# Machine-learning estimates for real and hypothetical materials (not first-principles results)

| Crystal | Space group | System | Functional | Remark | Result |
|---|---|---|---|---|---|
| MgS | R3m | point defect P_S, under the most favorable growth conditions for the defect | ML-r2SCAN with HSE06 band edges | further charges may be stable | midgap formation energy 1.46 eV |
| Cd4BeS5 | I-4 | point defect Cl_S, under the most favorable growth conditions for the defect | ML-r2SCAN with HSE06 band edges | further charges may be stable | midgap formation energy -0.17 eV |
| TeSe | P1 | P on Se's site, in the growth that favours it most | ML-r2SCAN+rVV10 with HSE06 band edges | further charges may be stable | midgap formation energy 0.74 eV |
| Mg2Ti3O8 | P63mc | point defect Ce_Mg, under the most favorable growth conditions for the defect | ML-r2SCAN with HSE06 band edges | further charges may be stable | midgap formation energy -1.78 eV |
| AgLa2PSe2 | I-4m2 | point defect Va_Ag, under the most favorable growth conditions for the defect | ML-r2SCAN+rVV10 with HSE06 band edges | further charges may be stable | midgap formation energy 0.34 eV |
| Sn2S3 | Pnma | P on S's site, in the growth that favours it most | ML-r2SCAN+rVV10 with HSE06 band edges | further charges may be stable | midgap formation energy 0.80 eV |
| WO2 | P63/mmc | point defect S_O, under the most favorable growth conditions for the defect | ML-r2SCAN+rVV10 with HSE06 band edges | further charges may be stable | midgap formation energy 1.13 eV |
| Cs4Bi2O5 | C2/m | point defect Sb_Bi, under the most favorable growth conditions for the defect | ML-r2SCAN with HSE06 band edges | further charges may be stable | midgap formation energy 0.45 eV |
| MgGaScO4 | P4122 | point defect Va_Sc | an ML model of the study of a defect (r2SCAN, against HSE06's band edges, with one trapped carrier's self-interaction removed) | further charges may be stable | defect formation energy at mid-gap under the most favorable growth conditions 3.73 eV |
| InAlP2 | I-42d | C on In's site, in the growth that favours it most | ML-r2SCAN with HSE06 band edges | further charges may be stable | midgap formation energy 3.20 eV |
| Mg2GaPN4 | Pmn21 | point defect Li_Mg, under the most favorable growth conditions for the defect | ML-r2SCAN with HSE06 band edges | further charges may be stable | midgap formation energy 0.73 eV |
| Zr2Sc6O13 | Cmmm | point defect Va_O, under the most favorable growth conditions for the defect | ML-r2SCAN with HSE06 band edges | further charges may be stable | midgap formation energy -1.00 eV |